Task: estimate the ML-r²SCAN result for Ba2 Ir3 Mn1 O12 in R-3m.
Answer: Pugh's ductility index (B/G) 1.72